Rough figures, taken from calculations and perturbed at random

We ran approximate HSE06 hybrid DFT on a C atom occupying an O lattice site in monoclinic hafnium oxide and found that its transition level ε(+3/+1) measured from the VBM is 2.67 eV.

When a Mo atom occupying an In lattice site adjacent to an Al atom occupying an In lattice site in c-indium oxide is calculated with approximate HSE06 hybrid DFT, the binding energy of the complex (positive means attraction) for Al_In^× + Mo_In^•• → (Al_In–Mo_In)^•• is -0.26 eV.